Task: estimate the ML-HSE06 + spin-orbit coupling result for the In0.5Ga0.5Sb–In0.25Al0.75As0.25Sb0.75 heterointerface grown on In0.25Al0.75Sb(001) (remark: this method failed a lab check).
Answer: hole barrier from the first layer into the second 0.39 eV

Task: estimate the ML-LDA result for a VAgGa(103) slab (space group No. 129).
Answer: work function 4.68 eV

Q: What does ML-r2SCAN give for Cs3TaF8 (space group No. 15)?
A: The mean electron effective mass is 24.8 electron masses.

Q: What does ML-r2SCAN+rVV10 give for YBOxNy glass (Y:B = 51:49, O:N = 50:50) (remark: a learned potential made the glass)?
A: The formation energy is -2.34 eV/atom.

Q: What does ML-r2SCAN give for Ca2ZnSnO5 (space group No. 36)?
A: The hole mass is 2.80 m_e.

Q: What does ML-r2SCAN give for Si–C–H glass (52 at.% Si, 23 at.% C and 25 at.% H, ρ = 2.322 g/cm³) (remark: a learned potential made the glass)?
A: The static dielectric constant is 12.3.

Task: estimate the ML-r2SCAN result for the calcium/aluminum antimonide (001) interface.
Answer: interface energy -2.43 J/m²

Task: estimate the ML-HSE06 result for Ba2La4O3 (space group No. 199).
Answer: predicted band gap 0.00 eV

Task: estimate the ML-r2SCAN result for BaPt2ZnIn (space group No. 119) (remark: without LO-TO splitting).
Answer: highest zone-center phonon frequency 172 cm⁻¹

Task: estimate the ML-r2SCAN+U and HSE06 result for Cu2NiF6 (space group C2/c).
Answer: static dielectric constant 5.52

Q: What does ML-r2SCAN give for a Hf2Nb3Si(10-10) slab (space group No. 194)?
A: The work function is 3.98 eV.

Task: estimate the ML-r2SCAN+rVV10 result for amorphous K35Al34Ti31 oxide (remark: a learned potential made the glass).
Answer: formation energy -2.99 eV/atom

Q: What does ML-r2SCAN+rVV10 give for potassium antimonide (0001) [P6_3/mmc]/zirconium(0001) [P6_3/mmc], lattice match 3 (remark: this method failed a lab check)?
A: The work of separation is 0.92 J/m².

Task: estimate the ML-r2SCAN with HSE06's shift result for amorphous Ga78Ge22 oxide (remark: a learned potential made the glass; this method failed a lab check).
Answer: predicted Tauc gap 3.48 eV

Q: What does ML-r2SCAN give for BiGaO3 (space group Pcca) (remark: without LO-TO splitting)?
A: The highest zone-center phonon frequency is 746 cm⁻¹.

Task: estimate the ML-r2SCAN result for AlCr/hafnium oxide, interfacial oxygen 2 nm⁻² (remark: a learned potential made the glass).
Answer: unrelaxed work of separation 2.65 J/m²

Task: estimate the ML-r2SCAN result for hibonite (CaAl12O19).
Answer: electronic permittivity 3.05

Q: What does ML-r2SCAN give for LiZnAl3Si3O12 (space group No. 147)?
A: The formation energy is -2.93 eV per atom.

Q: What does an ML model of the study of adsorption in HSE06 (starting from r2SCAN+rVV10's structures) give for a Hf7Te8(100) slab (space group No. 225)?
A: The adsorption energy of O by HSE06 is -2.03 eV.

Q: What does ML-r2SCAN+rVV10 give for Se88Sn12 glass (remark: a learned potential made the glass)?
A: The Young's modulus is 13.3 GPa.

Task: estimate the ML-r2SCAN+rVV10 result for a stack of two Ta2CoSe7 monolayers (remark: this method failed a lab check).
Answer: work of separation 0.359 J/m²

Q: What does ML-HSE06 give for a substitutional Mg impurity at the Y site in YCuTeS (space group No. 14) (remark: further charges may be stable)?
A: The transition level above valence band (0/-1) is 0.02 eV.

Q: What does ML-RPBE give for the (001) surface of Co3IrGa4 (space group Pmmm)?
A: The adsorption energy of CH3 by RPBE is 0.92 eV.

Task: estimate the ML-r2SCAN+rVV10 with HSE06 band edges result for xenon(110) [Fm-3m] with a titanium dioxide (101) [I4_1/amd] overlayer.
Answer: valence offset (film less substrate) -0.55 eV